Values estimated by a neural network for known or invented materials (not first-principles results):

YNbO4 (C2/c), U on Y's site | ML-hybrid DFT (HSE06) (remark: further charges may be stable) | (+1/0) thermodynamic transition level above the valence band edge: 3.29 eV
Zn2CaSe3 (Fmmm), interstitial selenium | ML-r2SCAN with HSE06 band edges (remark: further charges may be stable) | (+1/0) thermodynamic transition level above the valence band edge: 0.37 eV
Tl3NaS2 (Pmc21), hydrogen at an interstitial site | ML-r2SCAN+rVV10 with HSE06 band edges (remark: further charges may be stable) | (+1/0) thermodynamic transition level above the valence band edge: 1.12 eV
MgB2C2 (Cmce), magnesium-site aluminum | ML-r2SCAN with HSE06 band edges (remark: further charges may be stable) | (+1/0) thermodynamic transition level above the valence band edge: 1.77 eV
TaGaO4 (P2/c), tantalum-site tungsten | ML-DD-RSH-CAM (remark: further charges may be stable) | (+1/0) thermodynamic transition level above the valence band edge: 4.24 eV
Y3IrO6 (R-3), V on Y's site | ML-DD-RSH-CAM (remark: further charges may be stable) | (+1/0) thermodynamic transition level above the valence band edge: 0.98 eV
CeSrS3 (Pnma), strontium-site erbium | ML-r2SCAN with HSE06 band edges (remark: further charges may be stable; 4f levels left out) | (+1/0) thermodynamic transition level above the valence band edge: 1.61 eV
Rb6V2SiS10 (P-1), Si vacancy | ML-r2SCAN+rVV10 with HSE06 band edges (remark: further charges may be stable) | (+1/0) thermodynamic transition level above the valence band edge: 0.77 eV